Approximate values from a learned model for possibly hypothetical materials.

CuMg2InSe4 (space group I-42m) was studied in ML-r²SCAN, where its piezoelectric coefficient d$_{33}$ maximized over crystal orientation equals 3.9 pC/N.

Within ML-r²SCAN, LaMoN$_3$ (space group Pna2$_1$, orthorhombic) (T/K = 300) is found to have a cutoff frequency for 90% of the phonon heat transport of 267 cm-1.

SrAuTiS$_3$ (space group Cmcm, orthorhombic) was studied in ML-r2SCAN + spin-orbit coupling, where its spin-splitting coefficient α$_{CB}$ equals 0.0000 eV Å.

Within ML-r²SCAN, SrAl$_2$Cr$_2$O$_7$ (space group R32, rhombohedral) is found to have an ω$_{max}$ of 915 cm-1.